Surrogate-model predictions

## diamond cubic Si, H interstitial paired with a native Si interstitial
ML-estimated HSE06 hybrid DFT results
binding energy (positive if they attract) (H_i(+1) + Si_i(0) → H_i–Si_i(+1)): 2.53 eV

## beta-Ga2O3 (space group C2/m), In substituting for Ga paired with a Li interstitial
estimated HSE06 hybrid DFT results
binding energy (positive if they attract) (In_Ga(0) + Li_i(+1) → In_Ga–Li_i(+1)): 0.03 eV

## m-ZrO2, Nb substituting for Zr paired with a Co interstitial
surrogate HSE06 hybrid DFT results
binding energy (positive if they attract) (Nb_Zr(-1) + Co_i(0) → Nb_Zr–Co_i(-1)): 0.4 eV

## β-SiC, Ru substituting for C paired with Sb substituting for C
ML-HSE06 hybrid DFT results
binding energy (positive if they attract) (Fermi level at the conduction band's bottom): 0.15 eV

## baddeleyite-type HfO2, Ba substituting for Hf paired with Te substituting for O
estimated HSE06 hybrid DFT results
binding energy (positive if they attract) (Fermi level at the host's own trapped hole's level): 0.98 eV

## HfZrO4 (space group Pc), Sr on Hf's site next to Ti on Hf's site, an ordered alloy
ML-estimated HSE06 hybrid DFT results
binding energy (positive if they attract) (Sr_Hf(-2) + Ti_Hf(0) → Sr_Hf–Ti_Hf(-2)): 0.35 eV

## quartz-type GeO2, Ca substituting for Ge paired with a Na interstitial
ML-predicted HSE06 hybrid DFT results
binding energy (positive if they attract) (Ca_Ge(-2) + Na_i(+1) → Ca_Ge–Na_i(-1)): 2.04 eV

## bixbyite In2O3 (space group Ia-3), Se substituting for O paired with a Cu interstitial
ML-HSE06 hybrid DFT results
binding energy (positive if they attract) (Se_O(0) + Cu_i(+2) → Se_O–Cu_i(+2)): 0.33 eV

## α-quartz SiO2 (space group P3221), Sn on Si's site next to Sn on Si's site
ML-predicted HSE06 hybrid DFT results
binding energy (positive if they attract) (Fermi level at the conduction band's bottom): -0.32 eV